Predictions of a model fitted to DFT for possibly hypothetical materials (not calculations):

[ML-DFT (r2SCAN)] amorphous Se-Sr-Sb (33 at.% Sr and 8 at.% Sb, balance Se) (remark: a learned potential made the glass): static k value = 17
[ML-DFT (r2SCAN)] amorphous Al50Ti34Bi16 oxide (remark: a learned potential made the glass): static k value = 17
[ML-DFT (r2SCAN)] amorphous titanium tantalum germanium niobium oxide (Ti₀.₅Ta₀.₃Ge₀.₁₆Nb₀.₀₄O₂.₁₇) (remark: a learned potential made the glass): static k value = 20
[ML-DFT (r2SCAN)] amorphous Se-Te-Sb (23 at.% Te and 3 at.% Sb, balance Se) (remark: a learned potential made the glass): static k value = 16
[ML-DFT (r2SCAN)] amorphous Mo53Zr47 oxide (remark: a learned potential made the glass): static k value = 16
[ML-DFT (r2SCAN)] amorphous Ge-S-Te-Sn (31 at.% S, 22 at.% Te and 13 at.% Sn, balance Ge) (remark: a learned potential made the glass): static k value = 28
[ML-DFT (r2SCAN)] amorphous Ti70Pb22Ni8 oxide (remark: a learned potential made the glass): static k value = 29
[ML-DFT (r2SCAN)] Al0.59Ba0.3Ge0.11O1.41 glass (remark: a learned potential made the glass): static k value = 10